# Machine-learning estimates for possibly hypothetical materials

According to ML-r2SCAN+rVV10 with HSE06 band edges, Zn(0001) on ThO2(110) (fluorite structure) has a barrier height ΦBn of 2.75 eV. According to ML-r2SCAN+rVV10 with HSE06 band edges, Na(110) on NaTaO3(120) (orthorhombic perovskite structure) has a barrier height ΦBn of -0.39 eV.